The numbers that follow are not calculations or measurements: all are machine-learned estimates of what the specified method would give. Some random noise has been added.

System: gallium at a site normally held by Si at the interface of PdGa<sub>5</sub> on Si(110) (remark: an idealized interface); functional: estimated r²SCAN; dopant segregation energy (positive if the dopant prefers the semiconductor interior to every interface site): about -0.9 eV.
For the interfacial segregation energy of one sodium atom in an interstitial position at the interface of Ti<sub>2</sub>Pd on Si(110) (remark: an idealized interface), estimated r²SCAN yields about -1.4 eV.
If you need the interfacial segregation energy for an interstitial niobium atom at the interface of Y<sub>0.8</sub>Sr<sub>0.2</sub>O<sub>1.4</sub> on Si(001) (remark: an idealized interface; a learned potential made the glass), estimated r²SCAN gives -0.3 eV.
If estimated r²SCAN is used for a single manganese interstitial at the Si(001) face beneath a layer of Sb (arsenic type) (remark: an idealized interface), the resulting segregation energy (final minus initial energy as the dopant leaves the semiconductor interior for the best interface site) is about -0.79 eV.
We consider tungsten at an interstitial site at an interface site in the ScNi<sub>2</sub>Ga/Si(111) stack (remark: an idealized interface), for which the estimated r²SCAN interfacial dopant segregation energy is -2.65 eV.
Here the energy of segregation (dopant at the optimal interface site minus dopant in the semiconductor) for arsenic at a site normally held by Si placed at the NiGa-on-Si(001) interface (remark: an idealized interface) is given by estimated r²SCAN as about -0.8 eV.
Q: What is the estimated r²SCAN segregation energy (energy change on moving the dopant from inside the semiconductor to its most stable interface site) for a single palladium interstitial at an interface site in the Lu (hcp)/SiGe(001) stack (remark: an idealized interface)? A: about -2.4 eV.
Estimated r²SCAN predicts the segregation energy (negative when the best interface site is more stable than a site inside the semiconductor) for magnesium occupying one Si site located at the SiGe(001)/VP<sub>4</sub> boundary (remark: an idealized interface) to be -2.0 eV.
For interstitial boron at the boundary between Ge(001) and a film of Ni<sub>3</sub>Ge (Cu3Au type) (remark: an idealized interface), we find the estimated r²SCAN energy of segregation (dopant at the optimal interface site minus dopant in the semiconductor) to be about -3.4 eV.
The estimated r²SCAN result for the segregation energy per atom (most stable interface position minus a position inside the semiconductor) of MoSi<sub>2</sub> (MoSi2 type) on Ge(110) with the Co_i defect at the interface (remark: an idealized interface) is -2.2 eV.
